Estimates, from a fitted model

Columns: ML-estimated enthalpy of formation from the elements [eV per atom]; ML-estimated total thermal conductivity [W/(m K)]; ML-estimated Youngs modulus [GPa]
SnTe2 | -0.21, 1.66, 36.7
P10Pd2O21 | -2.05, 4.51, 46.1
Ir0.201Ru0.469S2 | -0.54, 8.7, 203
Zr3Pt | -0.68, 8.4, 116
MnMo2O8 | -1.89, 2.73, 61
GaCoO3 (R-3c) | -1.75, 8.6, 288
IrC (Pnma) | 0.20, 38.3, 331
Gd4NO3Cl3 | -3.14, 1.72, 102